Q: What does ML-HSE06+D3 give for ordered CuMgSe$_{1.5}$S$_{0.5}$ (C2, #5)?
A: The estimated E$_{gap}$ is 0.00 eV.

Task: estimate the ML-GW (G0W0 from r2SCAN) result for O$_7$SiY$_3$ (C222$_1$, #20).
Answer: estimated E$_{gap}$ 2.27 eV

Task: estimate the ML-HSE result for Ba$_5$Ga$_5$Sb (P$\bar{6}$m2, #187).
Answer: estimated E$_{gap}$ 0.00 eV

Task: estimate the ML-HSE result for Cu$_3$SeTe (P2$_1$/m, #11).
Answer: estimated E$_{gap}$ 0.00 eV